Learned estimates of DFT results for materials that may not exist (not first-principles results).

ML-r²SCAN predicts that ZnInPSe (R3m) has a formation energy per atom of -0.58 eV per atom.
ML-r2SCAN+rVV10 gives a dilute Ga solute in Bi (R-3m) an enthalpy of solution from the pure element of 0.59 eV.
ML-r²SCAN predicts that a neutral Ba vacancy in BaBiO3 (R-3) (Ba-rich) has a defect formation energy of 6.78 eV.
ML-r²SCAN gives a neutral V_As center in TlGeAsO6 (P321) (As-rich regime) a defect formation energy of 10.36 eV.
ML-r²SCAN gives a-Si0.56Y0.37Ti0.07O1.815 (remark: a learned potential made the glass) a formation energy E_f of -3.26 eV per atom.
ML-r²SCAN gives YbNi2B (P6222) a predicted bandgap of 0.00 eV.
ML-r²SCAN gives a-ScSiOxNy (Sc:Si = 54:46, O:N = 73:27) (remark: a learned potential made the glass) a formation energy E_f of -2.76 eV per atom.
an ML model of a dielectric-dependent hybrid + SOC predicts that the interface of PbTiO3 with SrZr0.75Ti0.25O3, pseudomorphic on NdScO3(001) (remark: this method failed a lab check) has a valence-band offset (PbTiO3 minus SrZr0.75Ti0.25O3) of 1.43 eV.
ML-BEEF-vdW, on RPBE's structures predicts that the copper(II) sulfide(0001) surface (R-3m) has a BEEF-vdW adsorption energy of OOH of 4.31 eV.
ML-r²SCAN gives Sr2LaInAg5Au8 (C2/m) a formation energy per atom of -0.45 eV per atom.
ML-r2SCAN+rVV10 predicts that a-La0.43Pb0.3Ti0.27O1.485 (remark: a learned potential made the glass) has a ΔEf of -3.04 eV per atom.
ML-r2SCAN+rVV10 predicts that YF3(010) covered by Cu(001) (remark: this method failed a lab check) has a work of separation of 0.42 J/m^2.
ML-r2SCAN+rVV10 gives the VS2/1L GaSe contact an unrelaxed work of adhesion of 0.27 J/m^2.
ML-r2SCAN+rVV10 predicts that a-In0.5Ge0.39Zn0.11O1.64 (remark: a learned potential made the glass) has a Young's modulus E of 93 GPa.
ML-r2SCAN+U predicts that NiTi3Sb2(PO4)6 (R3) has a bulk elastic modulus of 72 GPa.
ML-PBEsol gives Ni2SiTe4 (I4/mmm) a predicted bandgap of 0.00 eV.